Surrogate-model predictions for real and hypothetical materials

BaGe0.5Hf0.5O3/KNbO3 heterojunction, pseudomorphic on Ba0.5Pb0.5Sn0.5Ti0.5O3(001) by an ML model of a dielectric-dependent hybrid + SOC (remark: this method failed a lab check) => conduction band offset Ec(KNbO3) − Ec(BaHf0.5Ge0.5O3) -3.23 eV
MgAu(100)/MoSe2(0001) stack by ML-r²SCAN+rVV10 (remark: this method failed a lab check) => work of separation 0.72 J/m²